Estimates, from a fitted model

Columns: ML-estimated direct band-gap energy [eV]; ML-estimated rigidity modulus [GPa]; ML-estimated Debye temperature [K]; ML-estimated formation enthalpy [eV atom⁻¹]; ML-estimated energy gap [eV]
H3Se0.01P0.99O4 (space group C2/c) | 7.87 12.8 368 -1.66 7.5
Cd5TaB3O12 | 4.14 38.3 354 -2.15 3.5
K2PdN2 | 1.87 18.7 266 -0.20 1.1
Ge0.18Sn0.82S | 1.37 19.3 222 -0.49 1.3
AgBiBr6Rb2 (space group Fm-3m) | 2.64 8.3 138 -1.22 2.1
Rb2Sb3V3O13 (space group P-1) | 2.74 23.4 282 -2.11 2.1